Estimated by a model fitted to DFT

We ran ML-estimated r²SCAN+rVV10 on the Cmcm YGe(001)/I4/mmm ZrAl3(001) interface and found that its work of separation is 1.8 J/m². We ran ML-estimated r²SCAN+rVV10 on Ca(111) on B-terminated ScB2(11−21) (remark: this method has passed no lab check, and failed one on pairs that react) and found that its work of separation is 2.6 J/m². We ran ML-estimated r²SCAN+rVV10 on F-43m BeTe(110) on C2/m Al2O3(100) and found that its work of separation is 0.3 J/m². When Cmcm SrSn(010) on R-3m Ca2AsI(10-11) is calculated with ML-estimated r²SCAN+rVV10 (remark: this method failed a lab check: work of separation), the work of separation is 0.4 J/m². When the I4/mmm TiGa3(001)/C2/m TaTe2(20-1) interface is calculated with ML-estimated r²SCAN+rVV10, the work of separation is 1.2 J/m². When the Fm-3m SnF3(110)/Pnnm In4Te3(010) interface is calculated with ML-estimated r²SCAN+rVV10, the work of separation is 0.3 J/m². We ran ML-estimated r²SCAN+rVV10 on I4/mmm TiAl3(001) on Pm-3m CsPbCl3(100) (remark: this method failed a lab check: work of separation) and found that its work of separation is 1.2 J/m². When the P-6m2 TaN(11-20)/Fm-3m Pt(110) interface is calculated with ML-estimated r²SCAN+rVV10, the work of separation is 4.8 J/m².